# A fitted model's guesses for possibly hypothetical materials (not calculations)

## Na₂AgAsS₄ (I-4, No. 82)
ML-r2SCAN+rVV10 results
hole density of states mass: 2.00 m_e

## ordered CaS₀.₂Se₀.₈ (I4/m, No. 87)
ML-r2SCAN+rVV10 results
hole density of states mass: 1.30 m_e

## C4Na10AuO2PSe2 (Iba2)
ML-r2SCAN+rVV10 results
hole density of states mass: 4.7 m_e

## barium molybdate(VI) (P2₁/m, No. 11)
ML-r2SCAN results
hole density of states mass: 8.0 m_e